Machine-learning estimates, not calculations

ZnO, F interstitial migration, 1+ charge state by ML-DFT (r2SCAN) → migration barrier 1.38 eV
rhombohedral LiTaO3 (R3c), Br interstitial migration, 1+ charge state by surrogate DFT (r2SCAN) → migration barrier 1.04 eV
bulk 2H-WSe2 (P63/mmc), F interstitial migration, 1+ charge state by ML-DFT (r2SCAN) → migration barrier 1.39 eV
3C-SiC (F-43m), vacancy-mediated Mg diffusion on the Si sublattice, 4- charge state by ML-predicted DFT (r2SCAN) → migration barrier 3.91 eV
polar orthorhombic HfO2 (Pca21), Al interstitial migration, 1- charge state by surrogate DFT (r2SCAN) → migration barrier 1.65 eV
garnet Y3Al5O12 (Ia-3d), vacancy-mediated Cl diffusion on the O sublattice, 1+ charge state by surrogate DFT (r2SCAN) → migration barrier 3.8 eV
bixbyite In2O3 (Ia-3), H interstitial migration, 1+ charge state by ML-predicted DFT (r2SCAN) → migration barrier 0.84 eV
monoclinic ZrO2 (P21/c), Ag interstitial migration, neutral charge state by ML-DFT (r2SCAN) → migration barrier 2.03 eV